Surrogate-model predictions

ML-HSE06 predicts that the Te(Ge)-Cᵢ complex in diamond-cubic Ge (remark: shallow levels aren't counted) has a transition level below conduction band (+1/0) of 0.28 eV.
ML-predicted HSE06 predicts that O on C's site next to interstitial Ni in C (space group Fd-3m) (remark: shallow levels aren't counted) has a transition level below conduction band (+2/+1) of 5.08 eV.